GaAsO4 (110) surface [Cmcm, No. 63], from the bulk band edges
functional: ML-hybrid DFT (HSE06)
ionization potential (IP): 10.34 eV

amorphous Si75Ti25 oxynitride with 23% N
functional: ML-DFT (r2SCAN)
remark: a learned potential made the glass
predicted E_gap (incl. tail states): 2.10 eV

Ca2TiSe4 [Immm, No. 71]
functional: ML-DFT (r2SCAN)
predicted E_g: 0.00 eV

Zn0.375Cd0.625S0.0625Se0.9375/Al0.0625Ga0.9375Sb on GaSb(110)
functional: ML-HSE06 with spin–orbit coupling
remark: this method failed a lab check
conduction band lineup (Al0.0625Ga0.9375Sb measured from Zn0.375Cd0.625S0.0625Se0.9375): 0.70 eV

Zn3Co7B7CO26 [C2/m, No. 12]
functional: ML-r²SCAN, quasi-harmonic to first order
direction-averaged linear expansion coefficient α_L(300 K) computed with the r2SCAN functional: 5.3 ppm/K

amorphous Hf73Ti17Al7Zr3 oxide
functional: ML-r²SCAN+rVV10
remark: a learned potential made the glass
formation energy: -3.63 eV per atom

amorphous Si0.4Hf0.27La0.19Nb0.14O1.975
functional: ML-r²SCAN with HSE06's shift
remark: a learned potential made the glass; this method failed a lab check
predicted Tauc gap: 4.76 eV

Ca2LaSbAs [I4/mmm, No. 139]
functional: ML-r²SCAN+rVV10
mean linear CTE at 300 K: 13.2 ppm/K